Machine-learned estimates follow: all values approximate what the named method would give, and none is a calculation or measurement. Some random noise has been added.

For Bi occupying one Si site directly beside one S atom in an interstitial position in SiC (F-43m), we find the ML-estimated HSE06 association energy (energy released on pairing, with all species neutral) to be 1.71 eV.
Note on Si2N2O containing Mg on the N sublattice and a single Mn atom replacing Si as nearest neighbours: defect-pair binding energy (all species neutral, positive for attraction) with ML-estimated HSE06 is 2.32 eV.
ML-estimated HSE06 puts the binding energy (cost of moving the two defects far apart, all species neutral) for the S-on-O substitution adjacent to the As-on-O substitution in wurtzite ZnO at -0.3 eV.
Here the defect-pair binding energy for Si substituting for O and the Zn monovacancy in adjacent positions in the ZnO (P63mc) lattice (remark: all defects neutral) is given by ML-estimated HSE06 as 6.27 eV.
In the ML-estimated HSE06 description of Ca on the Zn sublattice and the O vacancy side by side in wurtzite ZnO, the neutral-pair binding energy is 0.1 eV.
In the ML-estimated HSE06 description of the 1NN complex of an added Fe atom on top of the layer with an extra B atom on the monolayer in monolayer MoTe2 (remark: all defects neutral), the defect-pair binding energy is -0.2 eV.
We consider substitutional N on the O site with one Fe atom in an interstitial position as its nearest neighbour in Sc2O3 (Ia-3) (remark: all defects neutral), for which the ML-estimated HSE06 binding energy is 4.4 eV.
In this work, the neutral-pair binding energy (positive when the pair is more stable than its separate neutral parts) for a single In atom replacing Ge in the first coordination shell of In on the Ge sublattice in rutile GeO2 at the ML-estimated HSE06 level is 0.0 eV.
Our ML-estimated HSE06 estimate of the neutral-state binding energy for the V_O defect immediately neighbouring one Br atom in place of a host O atom in α-Al2O3 is 0.48 eV.
Using ML-estimated HSE06, we find that the association energy (energy released on pairing, with all species neutral) for one Mn atom in an interstitial position directly beside C occupying one O site in bixbyite Sc2O3 is 4.8 eV.
Here the pair dissociation energy (energy needed to split the neutral pair into isolated neutral defects) for the Cu-on-Zr substitution as a nearest neighbour of a single Si atom replacing O in ZrO2 (P21/c) is given by ML-estimated HSE06 as 5.3 eV.
Next is the Nb_Hf substitutional defect next to an extra Zr atom between lattice sites in monoclinic HfO2, where ML-estimated HSE06 puts the pair stabilization energy (energy saved by combining two neutral defects into a neutral complex) at about 1.31 eV.
What does ML-estimated HSE06 give for the defect-defect binding energy of a pair of adjacent defects in SnO2 (P42/mnm) comprising Te on the O sublattice and the Al_i defect (remark: all defects neutral)? -0.4 eV.
As for Ge on the Zr sublattice directly beside substitutional Sb on the Zr site in ZrO2, the pair binding energy (neutral charge states, negative if unbound) with ML-estimated HSE06 comes out at 0.7 eV.
In this work, the association energy (energy released on pairing, with all species neutral) for the nearest-neighbour pair of Au on the Ga sublattice and Cl on the N sublattice in wurtzite GaN at the ML-estimated HSE06 level is 4.3 eV.
Evaluating the complex binding energy (sum of the two neutral formation energies minus that of the neutral pair) for a vacant Zr site and the Ag_i defect on neighbouring sites in Hf0.5Zr0.5O2 in hafnia's polar orthorhombic form, with Hf and Zr in alternate (001) planes with ML-estimated HSE06 gives 8.5 eV.
The ML-estimated HSE06 number for the defect-pair binding energy of the Au_i defect in the first coordination shell of Ag at an interstitial site in In0.5Ga0.5As, with In and Ga in alternate (001) planes (the real alloy is mostly random) (remark: all defects neutral) is about 0.73 eV.
For SnO2 with substitutional C on the Sn site sitting right next to one Ta atom in an interstitial position, we find the ML-estimated HSE06 neutral binding energy (referenced to the two isolated neutral defects, positive if pairing is favoured) to be 4.1 eV.
